Estimates, from a fitted model

# ML-estimated direct band-gap energy [eV]; ML-estimated heat of formation [eV/atom]; ML-estimated bulk modulus [GPa]; ML-estimated fundamental band gap [eV]; ML-estimated volume per atom V₀ [Å³]
KBaAsS4 [Pnma]: 3.02, -1.22, 22, 2.9, 27.9
(ZrRb3NRb3)3Bi2Cl9: 1.28, -1.33, 17, 1.1, 34.1
Al2K2Er2S3Cl8: 5.06, -2.15, 20, 4.5, 27.2
Ge3Bi2O0.6Te5.4: 0.22, -0.30, 40, 0.30, 28.3
cobalt nickel aluminum sulfide (Co0.05Ni0.95Al2S4): 1.65, -1.12, 58, 1.5, 18.11
Na0.27K0.73AsSe2: 1.98, -0.65, 17, 1.9, 28.8
strontium manganese copper oxide (SrMn0.03Cu2.97O4): 1.82, -1.36, 72, 1.0, 13.25
Te9P8: 0.91, 0.02, 26, 1.1, 26.5
SrErCrTe3: 1.02, -1.29, 41, 0.9, 29.7
Co(GeP)3: 1.04, -0.25, 100, 0.9, 16.84
Ga1.86Fe0.14O3: 4.22, -2.19, 200, 4.0, 10.60
zinc molybdenum lead oxide (Zn7MoPb3O16): 2.79, -1.53, 120, 2.7, 12.73
indium tin sulfide (In0.17Sn0.83S): 1.43, -0.51, 36, 1.3, 24.5
Rb3SmSi3O9: 6.35, -3.06, 59, 6.3, 16.28
praseodymium bismuth sulfide (Pr1.28Bi0.72S3): 1.63, -1.62, 64, 1.3, 23.5
terbium gallium aluminum arsenide (Tb3Ga4Al3As10): 1.30, -0.77, 69, 1.0, 22.6
samarium tantalum nitride (SmTa6N11): 1.53, -1.23, 270, 1.4, 11.51
Ba0.15Sr0.85ZrO3: 5.43, -3.67, 150, 5.4, 13.99
cesium nickel silver selenide (Cs4Ni6Ag2Se9): 0.94, -0.64, 27, 0.8, 25.4
Cs0.9Ag0.1ZrLiSe3: 1.57, -1.51, 28, 1.4, 27.2
Cd3S2F2: 3.64, -1.44, 72, 2.9, 18.32
Ag2Sn2Pd3S8: 1.30, -0.41, 65, 1.2, 20.4
tin indium sulfide (Sn0.96In0.04S): 1.26, -0.51, 33, 1.1, 24.7
intermetallic TiBiIr [#216]: 1.81, -0.57, 140, 1.5, 20.0
potassium neodymium zinc telluride (KNdZnTe3): 1.76, -1.23, 22, 1.7, 33.9
BiSCl0.53I0.47: 1.85, -0.56, 27, 1.7, 27.5
PSeCl9: 3.44, -0.59, 9, 3.0, 27.5
nickel palladium selenide (Ni0.06Pd0.94Se2): 0.98, -0.28, 45, 0.54, 20.9
Cs2AgBiBr0.7I5.3: 2.00, -1.00, 19, 2.0, 42.4
potassium magnesium germanide (K2MgGe): 0.74, -0.27, 18, 0.73, 34.2
Cu3TaS3Se: 2.93, -0.69, 45, 2.6, 20.7
As6Hg3S16Zr2: 1.78, -0.51, 27, 1.8, 22.9